Estimates, from a fitted model

ML-estimated band gap [eV]
B5CuO8, 3.7
BiNdO8Sb2, 3.2
Sn1.01In0.01Ru0.003Rh0.007Te, 0.23
Sc2Mn2Se1.2Te0.8O3, 1.5
TmPO3.85N0.15, 7.5
Ho3Se6Sm, 1.4
CaO2Zn, 4.4
Rb3K(MoO4)2, 4.8
Cs2AgBi0.21Sb0.79Br6, 2.1
AgCu2SbSe4 (I-42m), 0.44
Tb0.67Pr0.33VO4, 3.4
Ba0.5Sr1.5MgSi2O7, 6.6
Sn0.28Te0.12Pb0.88Se0.72, 0.26
CsF6Rb2Rh, 3.4
Cl2InNi2O3Rb, 3.0
Ag3KS2, 1.3
In1.8Cu0.41Se2.59, 1.1
Ag2ZnSi0.94Ge0.06S4, 3.1
Ba2Br2CuO2, 2.0
CeCs2O8P2, 2.7
Ba0.2Sr0.8PbSe2, 1.5
GeKSmTe4 (P21), 1.1
AlAsSe3.92S0.08, 1.8
AgAs6Ca2SbSe13, 1.3